Properties predicted by machine learning (not first-principles results)

| formula | space group | theory | result |
|---|---|---|---|
| ordered NaZnAs0.5P0.5 | P4mm | ML-r2SCAN meta-GGA | electron effective mass 0.224 electron masses |
| C12H15Br2NO4 | P-1 | ML-r2SCAN+rVV10 | formation energy -0.27 eV per atom |
| Mg4Cd2Sn6As3P9(10-1) | P-1 | ML-r2SCAN meta-GGA | surface energy 0.71 J/m² |
| potassium lead zirconium fluoride K2Pb3ZrF12 | P-6 | ML-HSE06 hybrid DFT | estimated band gap 6.29 eV |